# Machine-learning estimates for real and hypothetical materials

When Zr on Al's site in Al4SbAs3 (P-43m) is calculated with ML-HSE06 (remark: further charges may be stable), the E(-/0) - E_VBM is 1.5 eV.
When ordered Mg0.5Zn0.5Se0.5S0.5 (R3m, rhombohedral) (at a temperature of 300 K) is calculated with ML-r²SCAN, the monoisotopic lattice thermal conductivity is 18 W/(m K).
We ran ML-HSE06+SOC on the In0.375Al0.25Ga0.375As0.375Sb0.625/AlSb0.9375As0.0625 heterojunction grown on GaSb(001) (remark: this method failed a lab check) and found that its valence-band offset (In0.375Al0.25Ga0.375As0.375Sb0.625 minus AlAs0.0625Sb0.9375) is 0.2 eV.
We ran ML-HSE06+SOC on the Ga0.5Al0.5As/In0.25Ga0.75As0.75Sb0.25 heterojunction grown on GaSb(110) (remark: this method failed a lab check) and found that its conduction-band offset (In0.25Ga0.75As0.75Sb0.25 minus Al0.5Ga0.5As) is -0.4 eV.
We ran ML-r2SCAN+rVV10 on amorphous silicon strontium hafnium oxide (Si0.52Sr0.37Hf0.11O1.63) (remark: a learned potential made the glass) and found that its elastic modulus (E) is 69 GPa.
We ran ML-r²SCAN on AgGeAsSe3 (Cc) and found that its formation energy from the elements is -0.2 eV per atom.
When Ge2Ni3Sn(20-21) surface (P63/mmc, hexagonal) is calculated with ML-r²SCAN, the surface energy is 1.2 J/m^2.
We ran ML-r²SCAN on Al2FeO6Y (Pmc21, orthorhombic) and found that its static ε_r is 17.
When C10MnTa15 (R3m, rhombohedral) is calculated with ML-r²SCAN, the shear modulus G is 155 GPa.
We ran ML-r²SCAN on a-Al2O3 with a crystalline PtRh metal gate (remark: a learned potential made the glass) and found that its unrelaxed work of separation is 1.1 J/m^2.
We ran ML-r2SCAN with HSE06 band edges on the Vac_O defect in CaO8V3 (Cm, monoclinic) (remark: further charges may be stable) and found that its E(-/0) - E_VBM is 1.8 eV.
We ran ML-r2SCAN+rVV10 on Ge3In3Pt4Sb2(100) surface (P1, triclinic) and found that its surface energy is 1.0 J/m^2.